crystal; space group; case; method; remark; result
Y2Ti6O15; P1, triclinic; -; ML-GW (G0W0 from HSE06); -; estimated energy gap 4.92 eV
C23H34O3; P1; -; ML-r²SCAN; -; isotropic average of the lattice thermal conductivity tensor at 300 K without isotopic disorder (phonon Boltzmann equation, r2SCAN meta-GGA) 1.35 W/m-K
Zn2Ti3O8; P4332; Ca on Zn's site; ML-DD-RSH-CAM; further charges may be stable; (-1/0) CTL above the VBM 5.30 eV
interface of Ga0.875In0.125Sb with Hg0.375Mg0.625S0.4375Se0.5625, pseudomorphic on InP(001); -; -; ML-HSE06 with spin–orbit coupling; this method failed a lab check; band offset VBM(In0.125Ga0.875Sb) − VBM(Hg0.375Mg0.625S0.4375Se0.5625) 2.00 eV
amorphous Sn59Sb23In14Al4 oxide; -; -; ML-r2SCAN+rVV10; a learned potential made the glass; ΔEf -1.76 eV atom⁻¹
interface of LaLu0.75In0.25O3 with K0.5Na0.5Ta0.25Nb0.75O3, pseudomorphic on Ba0.5Pb0.5TiO3(001); -; -; an ML model of a dielectric-dependent hybrid with spin–orbit coupling; this method failed a lab check; band offset VBM(LaIn0.25Lu0.75O3) − VBM(K0.5Na0.5Ta0.25Nb0.75O3) 0.41 eV
VCoAuZn; P2_1, monoclinic; -; ML-r²SCAN; -; bulk modulus 142 GPa
YAg3PdO4; P1, triclinic; -; ML-r2SCAN+U and HSE06; -; static dielectric constant 12.8
AuNi2(PS4)2; Fddd, orthorhombic; -; ML-r²SCAN; without LO-TO splitting; highest Γ-point phonon frequency 581 1/cm
BRh2Ni; R-3m, rhombohedral; -; ML-r2SCAN, quasi-harmonic to first order; -; r2SCAN-calculated average linear thermal expansivity at T = 300 K 9.3 ×10⁻⁶ K⁻¹
CsGa3Cl8F; I4/mmm, tetragonal; -; ML-HSE06; -; estimated energy gap 1.76 eV
CuZn(110) on AlF3(10−10) (rhombohedral trifluoride structure); -; -; ML-r2SCAN+rVV10; this method failed a lab check; ideal work of separation 0.21 J/m2